Surrogate-model predictions

formula	case	method	remark	+1/0 level below the conduction band minimum [eV]
m-HfO2	single Mg atom replacing Hf next to Lu occupying one Hf site	ML-estimated HSE06	shallow levels aren't counted	5.18